Estimates, from a fitted model

# ML-estimated volume per atom [Å³]; ML-estimated temperature of fusion [K]
RbLaTe$_{2}$Se$_{6}$ is 30.9 897
Pb$_{2}$CrNbO$_{6}$ is 12.75 1804
MnAs$_{2}$H$_{8}$Se$_{4}$N$_{4}$ is 14.83 564
KGdPO$_{3}$F$_{3}$ (P2$_{1}$/c, monoclinic) is 13.83 1253
CaVH4O5F is 10.40 762
BaCe$_{0.7}$Nd$_{0.2}$In$_{0.1}$S$_{0.57}$O$_{2.28}$ is 19.09 1954
Al$_{1.8}$Ti$_{0.2}$O$_{3}$ is 9.20 2017
Sr$_{2}$CuBr$_{6}$ is 30.5 871
CuMgN$_{2}$O$_{7}$ is 12.24 699
CoH4(BrO)2 is 13.70 529
Li$_{9}$O$_{3}$N is 8.83 1265
ScPTe$_{2}$O$_{8}$ is 13.77 1219
Co$_{2}$N$_{0.8}$C$_{0.2}$ is 9.42 1290
Gd$_{3}$Sb$_{4}$ is 27.9 1652
AlP$_{3}$H$_{6}$Br$_{3}$N$_{3}$ is 17.36 517
Cr$_{3}$AuH$_{3}$ is 9.41 1067
Na$_{2}$FeAs$_{2}$H$_{2}$O$_{6}$ is 12.71 760
Hg$_{11}$P$_{4}$C$_{4}$I$_{16}$ is 33.7 499
NbPI$_{8}$O is 38.5 486
MgGaSiH is 16.26 827
Mn$_{2}$Sn$_{4}$O is 19.51 913
Ba$_{2}$Zn$_{2}$Fe$_{2}$Cr$_{7}$Hg$_{2}$O$_{22}$ is 11.70 1540
SrGd2Fe2O7 is 12.50 2010
CsCa$_{2}$Co$_{2}$Cl$_{9}$ is 26.6 870